Rough figures, taken from calculations and perturbed at random

With approximate HSE06, we obtain for the Si-Y pair (Si(Hf)–Y(Hf)) in HfO2 [#29] (remark: the host may rearrange around Si_Hf–Y_Hf(+2); the host may rearrange around Y_Hf(+1)) a binding energy (Si(Hf)^{+1} + Y(Hf)^{+1} → (Si(Hf)-Y(Hf))^{+2}, positive means attraction) of 0.32 eV.
Calculations on the vacancy-H pair (V(Si)–H(i)) in 4H-CSi with approximate HSE06 (remark: v_Si–H_i can rearrange into a lower defect; v_Si can rearrange into a lower defect) yield a binding energy (V(Si)^{-1} + H(i)^{-1} → (V(Si)-H(i))^{-2}, positive means attraction) of 4.03 eV.